Rough figures, taken from calculations and perturbed at random

When the Hf_Si-N_O complex in alpha-quartz SiO2 [P3221] is calculated with approximate HSE06 (remark: the host may rearrange around Hf_Si–N_O(+4); Hf_Si–N_O(+4) may not be converged), the reaction energy gain for Hf_Si(0) + N_O(+1) + 3 h⁺ → Hf_Si–N_O(+4) is 1.8 eV.

We ran approximate HSE06 on a nearest-neighbor pair of an Al vacancy and Be on the Al site in zinc-blende AlAs (remark: Be_Al–v_Al can rearrange into a lower defect) and found that its -3/-4 ionization level above the VBM is 2.58 eV.

When the Sc_Hf-Ta_Hf pair in HfZrO4 [Pc] (an ordered alloy) is calculated with approximate HSE06 (remark: some electrons of Sc_Hf–Ta_Hf(-4) may be the host's own), the thermodynamic -1/-4 level above the valence band is 5.29 eV.

We ran approximate HSE06 on a vacancy of O next to a vacancy of Ti in tetragonal SrTiO3 [I4/mcm] (remark: sensitive to the host's soft mode; the perfect host can distort, which the reference lacks; the host may rearrange around v_O–v_Ti(+1); the host may rearrange around v_Ti(-1); v_Ti can rearrange into a lower defect) and found that its complex binding energy, v_O(+2) + v_Ti(-1) → v_O–v_Ti(+1) is 1.17 eV.

When a complex of a single Mg atom replacing Zn and a single N atom replacing O at nearest-neighbour separation in InGaZnO4 [P2/m] (an ordered alloy) is calculated with approximate HSE06, the binding energy (positive if they attract) (Fermi level at the conduction band's bottom) is -0.77 eV.

We ran approximate HSE06 on the Mg_Hf-Ta_Hf pair in HfO2 [Pca21] (remark: some electrons of Mg_Hf–Ta_Hf(-7) may be the host's own; Mg_Hf–Ta_Hf(-7) may not be converged; some electrons of Ta_Hf(-5) may be the host's own; Ta_Hf(-5) may not be converged) and found that its binding energy when E_F lies at the conduction band's bottom is -1.21 eV.

When substitutional C on the B site adjacent to Mg on the B sublattice in bulk hexagonal BN is calculated with approximate HSE06, the transition level for +1/0 relative to the VBM is 0.91 eV.

We ran approximate HSE06 on the nearest-neighbour configuration of one Mg atom in place of a host Ga atom and C at a site normally held by N in wurtzite GaN [P63mc] and found that its neutral-state association energy is 0.79 eV.

We ran approximate HSE06 on Fe on the Ga sublattice next to Mg substituting for Ga in beta-Ga2O3 [C2/m] and found that its location of ε(+1/0) above the valence band edge is 1.1 eV.

We ran approximate HSE06 on a complex of carbon on the nitrogen site and a Ca_Al substitution in wurtzite AlN (remark: C_N–Ca_Al(+4) may not be converged) and found that its ε(+4/0) referenced to the valence band edge is 0.98 eV.

We ran approximate HSE06 on Al on Si's site next to Al on Si's site in zircon (ZrSiO4) (remark: the host may rearrange around Al_Si–Al_Si(+1)) and found that its transition level above valence band (+1/0) is 0.69 eV.

When the F_O-Si_Sc complex in bixbyite Sc2O3 is calculated with approximate HSE06, the binding energy of the complex formed via F_O(+1) + Si_Sc(+1) → F_O–Si_Sc(+2) is 0.31 eV.

When substitutional N on the O site immediately neighbouring the Ge_In substitutional defect in bixbyite In2O3 is calculated with approximate HSE06, the E_B (neutral) is 1.52 eV.

We ran approximate r2SCAN on the Ta_Ti-V_Ti pair in hcp Ti and found that its migration barrier (in all three dimensions) is 0.55 eV.

When the Zn_In-Zn_In complex in ZB InP is calculated with approximate HSE06, the binding energy (positive if they attract) (Zn_In(-1) + Zn_In(-1) → Zn_In–Zn_In(-2)) is -0.06 eV.

When Ga on Si's site next to Ga on Si's site in Si-I is calculated with approximate HSE06, the binding energy (positive if they attract) (Fermi level at mid-gap) is -0.68 eV.

When the S_C-S_C complex in diamond (C) is calculated with approximate HSE06 (remark: S_C–S_C(+3) may not be converged), the fixed-charge binding energy for S_C(+1) + S_C(+2) → S_C–S_C(+3) is -2.22 eV.

We ran approximate HSE06 on the Mo-on-W substitution with substitutional Cl on the Se site as its nearest neighbour in 2H-WSe2 and found that its binding energy (positive if they attract) (Fermi level at the valence band's top) is -0.16 eV.

When the In interstitial with charge +3 in LaAlO3 (rhombohedral) is calculated with approximate r2SCAN (remark: The lowest form distorts the whole of the smaller supercell, so paths through it had only the larger one's lighter search), the long-range migration barrier (in all three dimensions) is 1.81 eV.

We ran approximate HSE on a defect pair of the Si vacancy and vanadium at the Si position in 4H-CSi (remark: vanadium_Si–v_Si(0) can rearrange into a lower defect; vanadium_Si–v_Si can rearrange into a lower defect) and found that its transition level ε(-1/0) measured from the VBM is 2.06 eV.

When an O_i interstitial beside B replacing a Ge atom in germanium is calculated with approximate HSE06, the binding energy (positive if they attract) (B_Ge(-1) + O_i(0) → B_Ge–O_i(-1)) is 1.04 eV.

When magnesium at a titanium site beside an Al_Ti substitution in rutile TiO2 is calculated with approximate HSE06 (remark: sensitive to the host's soft mode), the binding energy associated with Al_Ti(0) + Mg_Ti(0) → Al_Ti–Mg_Ti(0) is 1 eV.

When the N_O substitutional defect and an interstitial Cu atom on neighbouring sites in sapphire (Al2O3) is calculated with approximate HSE06 (remark: the host may rearrange around N_O–Cu_i(-2); the host may rearrange around Cu_i(-1)), the binding energy evaluated at the conduction band's bottom is 0.18 eV.

We ran approximate HSE06 on Ga on the As site paired with a Si_As substitution in zinc-blende GaAs and found that its binding energy (positive if they attract) (Ga_As(0) + Si_As(-1) → Ga_As–Si_As(-1)) is 0.22 eV.

We ran approximate r2SCAN on Ga migration by the interstitial mechanism in HfSiO4 [I41/amd] (zircon-type, charge +3) and found that its migration barrier (along [0 0 1]) is 0.31 eV.

When the Mg_Zr-Si_Zr pair in monoclinic ZrO2 [P21/c] is calculated with approximate HSE06 (remark: the host may rearrange around Mg_Zr–Si_Zr(+1); a lower state of Mg_Zr–Si_Zr(+1) may be missing), the complex binding energy, Mg_Zr(0) + Si_Zr(+1) → Mg_Zr–Si_Zr(+1) is 0.68 eV.

We ran approximate HSE06 on a complex of a vacant S site and N occupying one S site at nearest-neighbour separation in 2H-MoS2 [P63/mmc] and found that its energy lowering upon pairing, N_S(0) + v_S(0) + h⁺ → N_S–v_S(+1) is 1.19 eV.

We ran approximate r2SCAN on substitutional Li on the Zn sublattice diffusing with a Zn vacancy [-3] in zinc-blende ZnSe (remark: The guest and the vacancy have formal charges of one sign, so they may repel, and be kept together only by the definition) and found that its rate-limiting migration barrier (in all three dimensions) is 1.27 eV.

When interstitial Ca diffusion in La2O3 [P-3m1] (hexagonal, charge +2) is calculated with approximate r2SCAN, the activation energy for migration (within the (0 0 1) plane) is 2.15 eV.

When an extra, interstitial hydrogen atom beside yttrium substituting for germanium in alpha-quartz GeO2 [P3121] is calculated with approximate HSE06 (remark: the host may rearrange around Y_Ge–H_i(-2); at or just beyond a band edge in HSE06), the location of ε(0/-2) above the valence band edge is 5.86 eV.

When the Cl-on-S substitution and substitutional Cl on the S site on neighbouring sites in zinc-blende ZnS is calculated with approximate HSE06 (remark: the host may rearrange around Cl_S–Cl_S(0)), the E(+2/0) − E_VBM is 2.5 eV.